Q: What does ML-DFT-r2SCAN give for a neutral vanadium monovacancy (v(V)) in V₃AlC in Pm-3m (V-rich)?
A: The change in total magnetic moment is 0.68 Bohr magnetons.

Q: What does ML-DFT-r2SCAN give for a neutral rhodium monovacancy (V(Rh)) in Ru₂Rh in Pnma (Rh-rich)?
A: The change in total magnetic moment is 0.00 Bohr magnetons.

Task: estimate the ML-DFT-r2SCAN result for a neutral oxygen monovacancy (V(O)) in CBBF in C2/m (O-rich).
Answer: change in total magnetic moment -0.01 Bohr magnetons

Task: estimate the ML-DFT-r2SCAN result for a neutral Ru vacancy in Lu3RuO7 in Cmc21 (Ru-rich).
Answer: change in total magnetic moment 1.46 Bohr magnetons

Q: What does ML-r2SCAN+rVV10 give for a neutral barium monovacancy (V(Ba)) in BaNi₅P₂ in Immm (Ba-rich)?
A: The change in total magnetic moment is 0.00 Bohr magnetons.

Task: estimate the ML-DFT-r2SCAN result for a neutral silver monovacancy (V(Ag)) in Ag₂ZrF₆ in P-62m (Ag-rich).
Answer: change in total magnetic moment 1.04 Bohr magnetons

Task: estimate the ML-DFT-r2SCAN result for a neutral sulfur monovacancy (V(S)) in iridium sesquisulfide in Pbcn (S-rich).
Answer: change in total magnetic moment 0.01 Bohr magnetons

Task: estimate the ML-DFT-r2SCAN result for a neutral germanium monovacancy (V(Ge)) in ZnTaGe in P-62m (Ge-rich).
Answer: change in total magnetic moment 0.00 Bohr magnetons

Q: What does ML-DFT-r2SCAN give for a neutral germanium monovacancy (V(Ge)) in Pd₈Ge₇ in P4₃32 (Ge-rich)?
A: The change in total magnetic moment is 0.00 Bohr magnetons.

Task: estimate the ML-DFT-r2SCAN result for a neutral gallium monovacancy (V(Ga)) in ZrMnGa in P6₃/mmc (Ga-rich).
Answer: change in total magnetic moment 0.05 Bohr magnetons

Q: What does ML-DFT-r2SCAN give for a neutral strontium monovacancy (V(Sr)) in SrPtSi₃ in I4mm (Sr-rich)?
A: The change in total magnetic moment is 0.00 Bohr magnetons.

Task: estimate the ML-DFT-r2SCAN result for a neutral oxygen monovacancy (V(O)) in Ba₃Sr₃Si₄O₁₄ in I4/mmm (O-rich).
Answer: change in total magnetic moment 0.00 Bohr magnetons